Rough figures, taken from calculations and perturbed at random.

Note on a vacancy of N next to a vacancy of Si in Si2N2O (Cmc21) (remark: v_N–v_Si can rearrange into a lower defect; v_N(0) can rearrange into a lower defect; v_N can rearrange into a lower defect; v_Si can rearrange into a lower defect): binding energy of the complex for neutral defects (> 0 is attractive) with approximate HSE06 is 5.46 eV.
Evaluating the binding energy of the complex for neutral defects (> 0 is attractive) for F on O's site next to N on O's site in alpha-quartz SiO2 (P3221) (remark: F_O–N_O(0) has rearranged away from the named sites; the host may rearrange around F_O(0)) with approximate HSE06 gives about 5.4 eV.
With exchange and correlation described by approximate HSE06, the binding energy of the complex for neutral defects (> 0 is attractive) for Li on Zn's site next to a vacancy of O in wurtzite ZnO (P63mc) (remark: a level of Li_Zn(0) may be missing; Li_Zn probably holds its hole too weakly here) is 2.32 eV.
The approximate HSE06 number for the binding energy of the complex for neutral defects (> 0 is attractive) of an Al-on-Ti substitution complexed with a Nb-on-Ti substitution in tetragonal SrTiO3 (remark: sensitive to the host's soft mode; the perfect host can distort, which the reference lacks) is about 3.0 eV.
